Formula & Space group & Case & Functional & Remark & Result \\
\hline
Nb₂O₅ & Pnma & - & ML-HSE06 & - & predicted E_gap 4.04 eV \\
Zn₂₄GaAg₄Pt₃ & Pma2 & - & ML-r²SCAN & - & ħω_p 5.85 eV \\
CuAl2 on CdS(0001) & - & - & ML-r2SCAN with HSE06 band edges & this method failed a lab check & Schottky barrier Φ_n -0.18 eV \\
Zr₄FePd & P4/mcc & - & ML-r²SCAN & - & ħω_p 2.31 eV \\
Ca₃Si₈P₁₄ & P2₁/c & lithium-on-calcium substitution & an ML model of the study of a defect (r2SCAN, against HSE06's band edges) & further charges may be stable & mid-gap defect formation energy in the most favourable chemical-potential limit 0.57 eV \\
MoSb₂O₆(SeO₄)₂ & R3̄ & - & ML-r2SCAN+rVV10 & - & bulk modulus B 50.9 GPa \\
AuGaRuS & Cc & - & ML-r²SCAN & - & m_h* 0.58 m_e \\
Pm-3m TiRu(110) on Fm-3m BaS(100) & - & - & ML-r2SCAN+rVV10 with HSE06 band edges & this method failed a lab check & Schottky barrier Φ_n 0.13 eV \\
(0001)-oriented ScAuBr surface & P6₃mc & - & ML-RPBE & - & C adsorption energy (RPBE) 4.13 eV \\
SrTi₄(NO₄)₆ & R3̄ & neutral oxygen vacancy, at the O-rich extreme & ML-r2SCAN+U & - & defect formation enthalpy ΔH_f 1.30 eV \\
Cr2RuRh9 & P4/mmm & (114) surface & ML-RPBE & - & adsorption energy of OH calculated with the RPBE functional -0.17 eV \\
a-SiO₂/a-HfO₂ interface with Cs–Ta oxide interlayer (cation ratio 75:25) & - & - & ML-r²SCAN & a learned potential made the glass; this method failed a lab check; the HfO2 is largely crystalline & gate threshold voltage shift -1.679 V \\
ordered Cs₀.₅Rb₀.₅O & P1̄ & - & ML-HSE06 & - & ε_∞ 2.69 \\
amorphous Se₆₈As₂₁S₈Ga₃ & - & - & ML-r2SCAN+D3 & a learned potential made the glass & predicted E_g excluding tail states 1.57 eV \\
In0.1875Al0.6875Ga0.125N/Mg0.0625Cd0.125Zn0.8125O on Al0.5Ga0.5N(0001) & - & - & ML-HSE06+SOC & this method failed a lab check & CBO (Mg₀.₀₆₂₅Cd₀.₁₂₅Zn₀.₈₁₂₅O relative to In₀.₁₈₇₅Al₀.₆₈₇₅Ga₀.₁₂₅N) -0.83 eV \\
Pd₅B₂/InAlAs₂(110) Schottky contact & - & - & ML-r²SCAN & - & interface energy E_int 0.43 J/m² \\
HfNbCoO₆ & C2/m & - & ML-r2SCANh & - & ε_∞ 5.61 \\
Ba₂Ni₂Ga & P3̄m1 & - & ML-r²SCAN & - & average linear thermal expansivity at T = 300 K 17.2 ppm/°C \\
Sc₂Ti₄In₃C₃ & C2/c & - & ML-r²SCAN & - & shear elastic modulus 91 GPa \\
orthorhombic SiS₂(010)/cubic BaS(100) interface & - & - & ML-r2SCAN+rVV10 with HSE06 band edges & - & VBO (SiS₂ relative to BaS) -1.92 eV \\
amorphous Al₂O₃-SiO₂-ZrO₂ (43.2 mol% SiO₂ and 12.9 mol% ZrO₂, balance Al₂O₃) & - & - & ML-HSE06 & a learned potential made the glass & predicted E_g including tail states 5.39 eV \\
LiRu₂Re₃B₉ & C2/m & - & ML-HSE06 & - & predicted E_gap 0.00 eV \\
L10 NbIr(101)/palmierite-type Sr₃V₂O₈(0001) & - & - & ML-r2SCAN+rVV10 & this method failed a lab check & interfacial work of separation 1.27 J/m² \\
Ti₄Mo & I4/m & - & ML-r²SCAN & - & ΔE_f -0.01 eV atom⁻¹ \\